HfAl3 on InP(001)
functional: ML-r2SCAN with HSE06 band edges
remark: this method failed a lab check
barrier height ΦBn: 0.24 eV

HfGe on 4H-SiC(0001)
functional: ML-r2SCAN with HSE06 band edges
remark: this method failed a lab check
barrier height ΦBn: 1.11 eV

NbAu2 on c-BN(110)
functional: ML-r2SCAN with HSE06 band edges
remark: this method failed a lab check
barrier height ΦBn: 2.86 eV

ZrTe3 on GaSb(110)
functional: ML-r2SCAN with HSE06 band edges
remark: this method failed a lab check
barrier height ΦBn: 0.47 eV

Pd3Pb on AlGaN2(000-1)
functional: ML-r2SCAN with HSE06 band edges
remark: this method failed a lab check
barrier height ΦBn: 2.91 eV

ErZn12 on ZnO(10-10)
functional: ML-r2SCAN with HSE06 band edges
remark: this method failed a lab check; 4f levels left out
barrier height ΦBn: -0.22 eV

PtZn on AlGaAs2(001)
functional: ML-r2SCAN with HSE06 band edges
remark: this method failed a lab check
barrier height ΦBn: 0.89 eV

NiAs2 on β-Ga2O3(001)
functional: ML-r2SCAN with HSE06 band edges
remark: this method failed a lab check
barrier height ΦBn: 1.11 eV

Ni3Sn4 on InGaAs2(110)
functional: ML-r2SCAN with HSE06 band edges
remark: this method failed a lab check
barrier height ΦBn: 0.03 eV

ScB12 on GaN(000-1)
functional: ML-r2SCAN with HSE06 band edges
remark: this method failed a lab check
barrier height ΦBn: 0.02 eV

Zr on BP(110)
functional: ML-r2SCAN with HSE06 band edges
remark: this method failed a lab check
barrier height ΦBn: 1.16 eV

Ta on ZnO(0001)
functional: ML-r2SCAN with HSE06 band edges
remark: this method failed a lab check
barrier height ΦBn: -0.52 eV

Ti3Ga on AlN(0001)
functional: ML-r2SCAN with HSE06 band edges
remark: this method failed a lab check
barrier height ΦBn: 2.80 eV

MoN on AlN(0001)
functional: ML-r2SCAN with HSE06 band edges
remark: this method failed a lab check
barrier height ΦBn: 2.99 eV

LuB2 on GaN(10-10)
functional: ML-r2SCAN with HSE06 band edges
remark: this method failed a lab check
barrier height ΦBn: 0.79 eV

LaIr5 on Si(100), with H segregated at the interface
functional: ML-r2SCAN with HSE06 band edges
remark: this method failed a lab check
barrier height ΦBn: 0.51 eV